Output of a DFT surrogate for possibly hypothetical materials (not calculations)

We ran ML-HSE06 on AsAuO2 [P2_1/m] and found that its optical permittivity ε_opt is 4.73.
When amorphous Y70Hf25Nb5 oxide is calculated with ML-r2SCAN+rVV10 (remark: a learned potential made the glass), the modulus of elasticity in tension is 121 GPa.